Formula, Symmetry, Method, Birefringence
NaPrS2, R-3m, ML-HSE06, 0.261
monoclinic Na5TcO6, C2/m, ML-HSE06, 0.042
tetragonal MgF2, P42/mnm, ML-HSE06, 0.016
monoclinic Mn2Sn3O8, C2/m, ML-HSE06, 0.095
tetragonal Cd4OSeS2, I-42m, ML-HSE06, 0.023
Mg4Cr3O8Cl, P4/mmm, ML-HSE06, 0.060
monoclinic Gd2Mo4O15, P21/c, ML-r2SCAN and HSE06, 0.040
orthorhombic Mg5ZnO6, Pbcm, ML-HSE06, 0.008
monoclinic Ba2Hg(GaO3)2, Cc, "ML-r2SCAN0, of the electrons alone, at long wavelengths", 0.073
hexagonal Li2FeAlO4, P-6c2, ML-HSE06, 0.155
monoclinic K3InF6, P21/c, ML-r2SCAN and HSE06, 0.002
monoclinic Ba15Al6P4O34, P21, "ML-HSE06, of the electrons alone, at long wavelengths", 0.013
Sr2CaTlO4F, Fmmm, ML-HSE06, 0.052
monoclinic HfSiSe4, C2/m, ML-r2SCAN and r2SCAN+rVV10, 0.593
BaSi6ON8, Imm2, ML-HSE06, 0.026
monoclinic K3YF6, P21/c, ML-r2SCAN and HSE06, 0.001
orthorhombic Rb2SnAs2, Ibam, "ML-r2SCANh, of the electrons alone, at long wavelengths", 0.566
monoclinic BaTi(VO4)2, C2/m, ML-r2SCAN, 0.116
BaH2, Pnma, ML-HSE06, 0.037
Ba2TbAsO6, Fm-3m, ML-HSE06, 0.000
tetragonal Ca2ZnGe2OS6, P-421m, ML-r2SCAN, 0.085
alpha-SnWO4, -, "ML-r2SCAN, of the electrons alone, at long wavelengths", 0.197
orthorhombic Y3InSe6, Cmc21, ML-r2SCAN and r2SCAN+rVV10, 0.121
monoclinic Li4AlOsO6, C2, ML-r2SCAN, 0.251